Surrogate-model predictions

Calculations on cubic Mo₃Al₂C (110) grown on monoclinic MgV₂O₆ (001) with surrogate r2SCAN+rVV10 (remark: this method failed a lab check: work of separation) yield an interface separation energy of 1.95 J/m2.
With surrogate r2SCAN+rVV10, we obtain for cubic Pb (100) grown on cubic MgAl₂O₄ (100) (remark: this method failed a lab check: work of separation) an interface separation energy of 0.83 J/m2.